# Surrogate-model predictions for materials that may not exist

- non-crystalline Al0.67Y0.23Si0.1O1.55: ML-r²SCAN (remark: a learned potential made the glass) dielectric constant κ (static) 10.2
- non-crystalline silicon-nitrogen-hydrogen (34 at.% Si, 37 at.% N and 29 at.% H, 2.024 g/cm3): ML-r²SCAN (remark: a learned potential made the glass) dielectric constant κ (static) 5.46
- non-crystalline Al0.87Ga0.13Ox: ML-r²SCAN (remark: a learned potential made the glass) dielectric constant κ (static) 8.9
- non-crystalline La0.51Si0.41Ca0.08O1.67: ML-r²SCAN (remark: a learned potential made the glass) dielectric constant κ (static) 15.3
- amorphous Si49B37Al14 oxynitride with 22% N: ML-r²SCAN (remark: a learned potential made the glass) dielectric constant κ (static) 4.74
- non-crystalline Zr0.8Nb0.16Ti0.04O2.08: ML-r²SCAN (remark: a learned potential made the glass) dielectric constant κ (static) 24.3
- amorphous Sn24Ge76: ML-r²SCAN (remark: a learned potential made the glass) dielectric constant κ (static) 26.2
- non-crystalline Se0.68S0.21Sn0.11: ML-r²SCAN (remark: a learned potential made the glass) dielectric constant κ (static) 8.2
- non-crystalline Al0.63Si0.37O1.69: ML-r²SCAN (remark: a learned potential made the glass) dielectric constant κ (static) 6.54
- non-crystalline S0.48La0.26Sb0.18Se0.08: ML-r²SCAN (remark: a learned potential made the glass) dielectric constant κ (static) 25.0
- amorphous Al97Ti3 oxide: ML-r²SCAN (remark: a learned potential made the glass) dielectric constant κ (static) 8.8
- non-crystalline Ti0.36Zr0.34W0.3O2.3: ML-r²SCAN (remark: a learned potential made the glass) dielectric constant κ (static) 19.0